However they are worded, all statements below give machine-learned estimates of the named method's results, not calculations or measurements. Some random noise has been added.

This section concerns the Mo(110)/Ta3N5(110) (pseudobrookite structure) interface after the addition of O at a coverage of 0.25 ML (remark: this method failed its lab check), whose interfacial work of separation in ML-estimated r2SCAN+rVV10 is about 1.76 J/m².
For the CP2V cluster in silicon, the ML-estimated HSE06 total complex binding energy (summed formation energies of the neutral constituents minus that of the neutral cluster) is about 3.86 eV.
Estimated relaxed separation energy per unit area for Ru(0001) in contact with BaO-ended cubic perovskite-type BaSnO3(001) across an interface containing B at 0.47 monolayer coverage (remark: not checked against measurements) (ML-estimated r2SCAN): 2.5 J/m2.
Here the binding energy (energy released when two neutral defects form a neutral pair) for Ru on the Sn sublattice and the Cr interstitial on neighbouring sites in litharge-type SnO is given by ML-estimated HSE06 as 2.0 eV.
Based on ML-estimated HSE06, the defect-pair binding energy (all species neutral, positive for attraction) for Pt occupying one Ge site as a nearest neighbour of Fe substituting for Si in SiGe (F-43m) is estimated at about 0.59 eV.
[ML-estimated HSE06] The association energy (energy released on pairing, with all species neutral) for a defect pair in monolayer MoSe2 with an extra Sc atom on the monolayer next to a single Bi atom replacing Mo is about 3.0 eV.
The film-substrate work of separation (including relaxation, with the impurity remaining on the surface where it is more stable) obtained with ML-estimated r2SCAN for N-ended TaN(10-12) (tungsten carbide structure) covered first with a sheet density of 8.0e14 O atoms per cm² and then with Cu(001) (remark: not checked against measurements) is 1.05 J/m2.
